# Surrogate-model predictions for possibly hypothetical materials

[ML-r2SCAN] a-Ge-S-Te (24 at.% S and 9 at.% Te, balance Ge) (remark: a learned potential made the glass): total dielectric constant (electronic + ionic) = 23
[ML-r2SCAN] RbK2BAs2 (space group C2221): average linear thermal expansivity at T = 300 K = 27 ppm/K
[ML-r2SCAN with HSE06 band edges] LiGaMo2O8 (space group P2/c), Cl-for-O substitution (remark: further charges may be stable): charge-state transition level (+/0) referenced to the VBM = 3.1 eV
[ML-PBEsol] Zr6TaN6 (space group P21/c): modulus of rigidity (G) = 140 GPa
[ML-r2SCAN+rVV10 with HSE06 band edges] LaSe(100) contact to ZnSiN2(010) (remark: this method failed a lab check): φBn = 2.0 eV
[ML-r2SCAN] MgTaRhIr (space group I-4m2): modulus of rigidity (G) = 100 GPa
[ML-r2SCAN] Y3Pd4 (14-50) (space group R-3): r2SCAN-calculated adsorption energy E_ads for CO = -1.6 eV
[ML-r2SCAN] RuIn3 (space group C2/c): formation enthalpy = -0.2 eV/atom
[ML-HSE06] WMoS4 (space group Amm2), interstitial Li (remark: further charges may be stable): charge-state transition level (+/0) referenced to the VBM = 1.4 eV
[ML-HSE06] RhSi3As3 (space group P21): optical dielectric constant = 15
[ML-r2SCAN] amorphous SiO2/HfO2 with a mixed-oxide dipole layer (75% Pm, 25% Ra) (remark: a learned potential made the glass; this method failed a lab check; the HfO2 is largely crystalline): ΔVT = -0.73 V
[ML-r2SCAN] a-HfO2/crystalline Zr3Ta interface, with 4.5 interfacial O atoms per nm² (remark: a learned potential made the glass): unrelaxed work of separation = 3.5 J/m²